Machine-learning estimates, not calculations

[ML-r²SCAN+rVV10] Fd-3m LaRu2(111) on P63/mmc Dy(10-10): work of separation (WoS) = 2.77 J/m²
[ML-r²SCAN+rVV10] Ir2P(111) covered by V3Si(100): work of separation (WoS) = 4.76 J/m²